Crystal  Space group  System  Method  Remark  Result
amorphous Ta42Ba30Hf28 oxide  -  -  ML-r²SCAN  a learned potential made the glass  static dielectric constant 15.7
(100)-oriented BeHg2S3 surface  No. 36  -  ML-r2SCAN+rVV10  -  ionization energy 6.12 eV
film of MoP on BAs(110)  -  -  ML-r²SCAN  -  interface energy 1.73 J/m²
amorphous Al0.8Si0.2O1.6 on monolayer WS2  -  -  ML-r2SCAN with hybrid band edges  a learned potential made the glass; this method failed a lab check  electron barrier 1.89 eV
(011)-oriented Mn7Ge surface  No. 62  -  ML-r²SCAN  -  work function 3.93 eV
Cr3AuTi2  No. 200  -  ML-r²SCAN  -  formation energy -0.06 eV per atom
Cu2Y2O2SeS  No. 99  -  ML-r²SCAN  -  bulk modulus 94 GPa
Sb solute in Co at 550 K  -  -  ML-r²SCAN  -  free energy of segregation to grain boundaries -0.68 eV
CoCdP2O7  No. 1  neutral O-site vacancy, O-rich  ML-r2SCAN+U  -  formation energy 4.47 eV
(101)-oriented Ir5Pd2Zr surface  No. 139  -  ML-r²SCAN  -  work function 4.75 eV
amorphous Te0.55Mg0.45O0.62N0.62  -  -  ML-r²SCAN  a learned potential made the glass  static dielectric constant 15.8
InTa2RuSc4  No. 166  -  ML-r²SCAN  -  formation energy -0.22 eV per atom